Neural-network predictions for materials that may not exist (not simulated directly).

* NaMgCoH6 in No. 216: ML-r2SCAN effective hole mass 23.3 m_0
* HfZrBe6GeO12 in P21: ML-r²SCAN, quasi-harmonic to first order mean linear thermal expansion coefficient at 300 K from r2SCAN 5.0 ppm/K
* CuAsSe in No. 12, (100)-oriented surface: ML-r2SCAN H2O adsorption energy (r2SCAN) -0.30 eV
* B1 potassium hydride, V_H center: ML-HSE06 (remark: further charges may be stable) (0/+) donor level above the valence band 2.87 eV
* Ti2VO6 in P42/mnm, (110) surface: ML-r2SCAN specific surface energy 0.67 J/m²
* a-Si–B–Li–O (17.8 at.% Si, 17.5 at.% B, 1.9 at.% Li and 62.8 at.% O): ML-r2SCAN (remark: a learned potential made the glass) static dielectric constant 3.83
* FePdP in No. 129, (001)-oriented surface: ML-r2SCAN WF 4.37 eV
* Ba11Sb10 in No. 71: ML-r²SCAN+rVV10 E_form -1.25 eV per atom
* AlGaN2(0001)/CoSi interface: ML-r²SCAN with HSE06 band edges (remark: this method failed a lab check) n-SBH 1.66 eV
* BeO (beryllium oxide) in No. 186, Li_Be center: ML-r2SCAN (remark: further charges may be stable) (0/+) donor level above the valence band 0.75 eV
* Pm-3m Ca3PN(100) on Fm-3m BaS(100): ML-r²SCAN+rVV10 (remark: this method failed a lab check) work of separation per unit area 0.74 J/m²
* two-layer CoBr3 slab: ML-r²SCAN+rVV10 (remark: this method failed a lab check) separation energy per unit area 0.224 J/m²